Machine-learning estimates, not calculations

surrogate r2SCAN+rVV10 gives the Pnma PtSi(101)/Fm-3m PtSn2(110) interface a work of interfacial separation of 1.95 J/m2.